Formula; Symmetry; System; Functional; Remark; VBM depth below vacuum [eV]
(010) monoclinic SnTaO3F surface; P2_1/c; from the bulk band edges; ML-r²SCAN+rVV10; -; 5.97
(001) triclinic Be2Bi4B4Te3S9 surface; P-1; from the bulk band edges; ML-hybrid DFT (HSE06); -; 5.28
(01-15) rhombohedral Mg3MnO4 surface; R-3m; from the bulk band edges; ML-hybrid DFT (HSE06); -; 4.38
(110) monoclinic Cs4ThZr3Mo4O22 surface; P2/c; from the bulk band edges; ML-hybrid DFT (HSE06); -; 7.36
InAl3O6; Pna21; (100) surface, from the bulk band edges; ML-r²SCAN+U; -; 7.36
C8H18N2O12Se2V2; P-1; (01-1) surface, from the bulk band edges; ML-r²SCAN+U; -; 6.01
(11-20) trigonal B7AsP6 surface; P3m1; from the bulk band edges; ML-hybrid DFT (HSE06); -; 5.42
(20-1) monoclinic Tl2Ag(PO4)2 surface; C2/m; from the bulk band edges; ML-DFT (r2SCAN); -; 6.49
(10-10) trigonal PbTl2O3F2 surface; P31m; from the bulk band edges; ML-DFT (r2SCAN); -; 6.13
(111) monoclinic Li2HfO3 surface; C2/c; from the bulk band edges; ML-DFT (r2SCAN); -; 6.14
(001) monoclinic NaDyP4O12 surface; C2/c; from the bulk band edges; ML-DFT (r2SCAN); 4f levels left out; 8.11
(11-1) triclinic C12H8Hg2F4N6 surface; P-1; from the bulk band edges; ML-r²SCAN+rVV10; -; 6.72
K2MgPbS3; I213; (110) surface, from the bulk band edges; ML-DFT (r2SCAN); -; 4.66
FeSeO4; Pnma; (011) surface, from the bulk band edges; ML-hybrid DFT (HSE06); -; 7.41
(100) orthorhombic CaZn2S3 surface; Imm2; from the bulk band edges; ML-DFT (r2SCAN); -; 5.78
(010) monoclinic CsNaTcBr6 surface; Pc; from the bulk band edges; ML-hybrid DFT (HSE06); -; 7.26